Estimates from a network trained on simulations for real and hypothetical materials

With ML-DD-RSH-CAM, we obtain for a S_P center in ruthenium tetraphosphide (#2) (remark: further charges may be stable) a (0/+) defect level above the top of the valence band of 1.71 eV.
Calculations on bilayer SnPS3 with ML-r2SCAN+rVV10 (remark: this method failed a lab check) yield a separation work of 0.241 J m-2.
Calculations on Pd(111) bonded to LaInO₃(100) (orthorhombic perovskite structure) with ML-r2SCAN+rVV10 (remark: this method failed a lab check) yield a work of interfacial separation per unit area of 1.61 J m-2.
Calculations on Ir(001) bonded to WO₃(010) (monoclinic tungsten trioxide structure) with ML-r2SCAN+rVV10 with HSE06 band edges yield a Schottky barrier to the conduction band of 0.05 eV.